Surrogate-model predictions

the TaRu(111) (P4/mmm)/GaP(111)A (F-43m) interface was studied in surrogate r2SCAN+rVV10 (remark: this method failed a lab check: work of separation), where its work of separation equals 3.09 J/m^2.
Within surrogate r2SCAN+rVV10, the ThTe(111) (Pm-3m)/Ti₂AlC(0001) (P6₃/mmc) interface is found to have a work of separation of 2.68 J/m^2.
Within surrogate r2SCAN+rVV10, the TiH₂(101) (I4/mmm)/PtF₄(010) (Fdd2) interface (remark: this method failed a lab check: work of separation) is found to have a work of separation of 4.38 J/m^2.
the TiIr₃(110) (Pm-3m)/PbTiO₃(100) (Pm-3m) interface was studied in surrogate r2SCAN+rVV10 (remark: this method failed a lab check: work of separation), where its work of separation equals 2.47 J/m^2.
the IrAs₃(100) (Im-3)/Ga₂O₃(100) (C2/m) interface was studied in surrogate r2SCAN+rVV10, where its work of separation equals 0.35 J/m^2.
Within surrogate r2SCAN+rVV10, P6/mmm ScB2(10-11) on Fm-3m TaC(100) is found to have a work of separation of 2.36 J/m^2.
Within surrogate r2SCAN+rVV10, R-3m B6P(10-11) on Pnma SnSe(100) is found to have a work of separation of 1.26 J/m^2.
Within surrogate r2SCAN+rVV10, the RuB₂(110) (Pmmn)/YSi₂(10-10) (P6/mmm) interface is found to have a work of separation of 2.4 J/m^2.